Rough figures, taken from calculations and perturbed at random

Formula & Symmetry & System & Method & Remark & Result \\
\hline
monoclinic HfO2 & - & Co_int, q = 0, unpaired electrons: 1 & approximate r2SCAN & - & activation energy for migration (within the (1 0 0) plane) 2.13 eV \\
zinc-blende ZnTe & - & +2 state of Mn on interstitial sites, unpaired electrons: 5 & approximate HSE06 & - & activation energy for migration (in all three dimensions) 0.92 eV \\
GeO2 & P3121 & interstitial fluorine diffusion, α-quartz, charge -1 & approximate r2SCAN & - & kinetic barrier to long-range diffusion (along [0 0 1]) 0.44 eV \\
β-Si3N4 & - & H_int [+1] & approximate r2SCAN & - & energy barrier for diffusion (excluding formation) (along [0 0 1]) 1.74 eV \\
BN & - & Ru_i with charge +1, zinc-blende, unpaired electrons: 1 & approximate r2SCAN & - & migration barrier (in all three dimensions) 2.01 eV \\
Sc2O3 & - & Au in interstitial configuration carrying total charge -1, bixbyite & approximate r2SCAN & In r2SCAN a form with the displaced host atom further from the guest, or the host further rearranged, lies up to 0.8 eV below the lowest compact form & rate-limiting migration barrier (in all three dimensions) 1.36 eV \\
Ge & Fd-3m & interstitial Au atom in the +1 charge state, diamond-cubic & approximate HSE06 & - & migration enthalpy (in all three dimensions) 0.34 eV \\
AlN & P63mc & vacancy-mediated In diffusion, wurtzite, on Al's site, paired with a vacancy of Al, charge -3 & approximate r2SCAN & - & migration barrier (within the (0 0 1) plane) 2.32 eV \\
WSe2 & P63/mmc & O migration by the vacancy mechanism, bulk 2H, on Se's site, paired with a vacancy of Se, charge 0 & approximate r2SCAN & - & hopping barrier for long-range diffusion (within the (0 0 1) plane) 3.36 eV \\
GaN & - & Mo on interstitial sites, q = +3, wurtzite, unpaired electrons: 3 & approximate HSE06 & If the spin changes on the way, to 1 unpaired electrons, the barrier in r2SCAN could be as low as 1.70 eV; If the spin changes on the way, to 1 unpaired electrons, the barrier in HSE06 could be as low as 1.93 eV & long-range migration barrier (within the (0 0 1) plane) 1.82 eV \\
Cu2O & Pn-3m & interstitial Cr atom carrying total charge +1, cuprite, unpaired electrons: 5 & approximate HSE06 & The search reached its limit of time before it had tried every likely hop, so a lower path is likelier than usual; In HSE06, in the smaller cell, the end of a hop relaxed to below the form that HSE06's barrier counts from, so that barrier may be too low by about 0.2 eV & diffusion barrier (in all three dimensions) 0.44 eV \\
SiC & - & Sb_i [+3], 3C & approximate r2SCAN & r2SCAN's barrier changed by -0.59 eV from the smaller supercell to the larger, so it may not be converged in the cell's size; In r2SCAN a form with the displaced host atom further from the guest, or the host further rearranged, lies up to 0.5 eV below the lowest compact form & energy barrier for diffusion (excluding formation) (in all three dimensions) 3.17 eV \\